ML-r2SCAN gives the neutral v(Hf) defect in CaHfO₃ (#148) (Hf-rich conditions) a formation energy E_f of 16.25 eV.
ML-r2SCAN predicts that Ba₃LaO₆Rh (#167) (remark: without LO-TO splitting) has a highest-frequency Γ mode without LO–TO splitting of 523 cm^-1.
ML-r²SCAN+rVV10 predicts that the SbAsGe₃ bilayer (remark: this method failed a lab check) has a work of separation W_sep of 0.350 J/m2.
ML-r2SCAN predicts that Au₈Ga₂Si (#12) has a resistivity ρ at 300 K of 22.3 μΩ cm.
ML-r2SCAN predicts that YTe on a SiGe(100) substrate has an interfacial energy of 0.24 J/m2.
ML-HSE06+SOC predicts that GaAs₁₋ₓSbₓ (x = 0.0625)/Ge₁₋ₓSnₓ (x = 0.125), coherently strained to (001)-oriented Al₀.₄₃₇₅Ga₀.₅₆₂₅As (remark: this method failed a lab check) has a conduction band lineup (second layer measured from the first layer) of -0.07 eV.
ML-HSE06 gives BFeO₄Sr (#107) a high-frequency dielectric constant ε_∞ of 3.83.
ML-r²SCAN+rVV10 with HSE06 band edges gives Mg₃Sb₂(011̄1) [P3̄m1] contacted by LaPb₃(100) [Pm3̄m], coincidence cell 2 (remark: this method failed a lab check) a Schottky barrier Φ_n of 0.07 eV.
ML-r2SCAN predicts that IrRh₃(101̄0) (#194) has an adsorption energy E_ads of O at the r2SCAN level of 0.35 eV.
ML-HSE06 predicts that OSe₂Sr₃(011) (#71) (from the bulk band edges) has an ionization potential (IP) of 4.83 eV.
ML-r2SCAN predicts that S₁₉Sc₁₂Sr (#194) (temperature: 300) has a direction-averaged phonon thermal conductivity of the isotopically pure crystal at 300 K from the Boltzmann transport equation with r2SCAN of 1.77 W/m-K.
ML-r2SCAN gives a-W₆₆Hf₃₄ (remark: a learned potential made the glass) a ρ of 16.21 g/cm^3.
ML-r²SCAN+rVV10 with HSE06 band edges predicts that matlockite-structured LaOBr(001) covered by Ga(010) has a Schottky barrier Φ_n of 1.90 eV.
an ML model of the study of adsorption in HSE06+D4 (starting from r²SCAN's structures) gives CuGaPd₂(110) (#225) an energy of adsorption of HCOO from the D4-corrected HSE06 hybrid functional of -1.37 eV.
ML-r2SCAN predicts that an AlCu/amorphous HfO₂ gate stack (remark: a learned potential made the glass) has a work of separation W_sep without relaxation of 1.90 J/m2.
ML-r²SCAN+rVV10 predicts that melt-quenched amorphous Al₂O₃-B₂O₃-SiO₂ (molar ratio 54.6:30.6:14.8) (remark: a learned potential made the glass) has a ΔE_f of -2.95 eV atom⁻¹.
ML-r2SCAN predicts that Lu3Pt on amorphous HfO2 (remark: a learned potential made the glass) has a work of separation W_sep without relaxation of 3.78 J/m2.
ML-r²SCAN+rVV10 with HSE06 band edges predicts that FeSi(100) [P2₁3] contacted by MoB(001) [I4₁/amd] (remark: this method failed a lab check) has a Schottky barrier Φ_n of 0.74 eV.
ML-r²SCAN+rVV10 with HSE06 band edges gives Tm on Cd's site in RbCdCl3 (Pnma) (in the growth that favours it most) (remark: further charges may be stable) a defect formation enthalpy with the Fermi energy at midgap of -0.44 eV.
ML-PBEsol+SOC gives AgInZn₄ (#6) a resistivity ρ at 300 K of 11.0 μΩ cm.
ML-r2SCAN gives Ga6RuO12 (P-1) a predicted band gap of 0.33 eV.
ML-r²SCAN+rVV10 gives melt-quenched amorphous Si₀.₇₆Al₀.₂₄O₁.₄₄N₀.₂₉ (remark: a learned potential made the glass) a ΔE_f of -2.62 eV atom⁻¹.
ML-r2SCAN gives Li₆O₂₆Rb₁₂SiTe (#12) a predicted band gap of 2.89 eV.
ML-r²SCAN+rVV10 with HSE06 band edges predicts that GeSe(100) [Pnma] contacted by CoSi₂(110) [Fm3̄m] (remark: this method failed a lab check) has a Schottky barrier Φ_n of 0.73 eV.
ML-r²SCAN+rVV10 gives O₂PdRb₂ (#71) (300 K) a phonon thermal conductivity of the isotopically pure crystal of 6.4 W/m-K.
ML-r2SCAN predicts that melt-quenched amorphous SiO₂-HfO₂-ZrO₂ (34 mol% HfO₂ and 29 mol% ZrO₂, balance SiO₂) (remark: a learned potential made the glass) has a static relative permittivity ε_r of 12.4.
ML-r²SCAN with HSE06 band edges predicts that AuCu₃ on a 6H-SiC(0001̄) substrate (remark: this method failed a lab check) has a Schottky barrier Φ_n of 1.15 eV.
ML-r2SCAN gives the neutral v(O) defect in HfNbO₄ (#12) (O-rich conditions) a formation energy E_f of 6.00 eV.
ML-r²SCAN+rVV10 with HSE06 band edges gives a CuAlTe₂(110) [I4̄2d]/CdGeAs₂(100) [I4̄2d] junction a valence band lineup (film measured from the substrate) of -0.17 eV.
ML-HSE06 on a learned potential's paths gives copper diffusion via vacancies in CsCu₄Sb₃ (#123) (ion charge: 3, path: the easiest) a migration barrier of 0.63 eV.
ML-r2SCAN gives the (001) surface of Y5Cu4Ga (P4/mmm) an electron work function of 3.93 eV.
ML-r2SCAN gives O₁₅P₄SiY₂ (#18) a G of 41.2 GPa.